Estimates, from a fitted model

For each compound: ML-estimated dielectric constant; ML-estimated average volume per atom [Å³]; ML-estimated band gap [electron-volts]; ML-estimated formation enthalpy [eV/atom]; ML-estimated highest zone-center phonon frequency [cm⁻¹]
Ba3TiSb2Se8 | 46.3 29.2 0.84 -1.3 287
Ca4NdLa3O10 | 25.0 15.59 5.19 -3.5 617
SrTm4CO9 | 14.5 13.19 5.58 -3.5 1223
Ba3Nb2CuO9 | 35.0 13.63 2.52 -2.9 800
YNdO3 | 21.9 14.72 5.39 -3.8 607
Nd2MnGa2O7 | 15.4 12.80 3.29 -2.9 726
Cd0.39Zn0.61O | 9.6 13.22 2.70 -1.6 566
Ba2V6Cu7O24 | 10.4 12.59 1.88 -2.0 948
Bi1.2Sb2.8O7 | 23.8 13.76 2.90 -1.5 785
C3As6.4N1.6 | 10.2 20.5 1.78 0.43 1381
CaBrI | 6.6 36.8 5.99 -2.1 210
Ba4LiB3O9 | 11.5 14.32 5.43 -3.0 1278
K2Ge3H2S5 | 10.5 23.8 2.84 -0.58 1428
MnTeSe3 | 20.6 25.3 1.16 -0.36 231
Pb3S4 | 46.9 26.0 1.18 -0.38 313
EuTiTaS6 | 36.0 21.1 0.82 -1.5 410